These calculated values have been blurred a little, so none is exact

Compound; System; Functional; Kinetic barrier to long-range diffusion (within the (0 0 1) plane) [eV]
SiC; O interstitial with charge -2, 4H; approximate r2SCAN; 2.87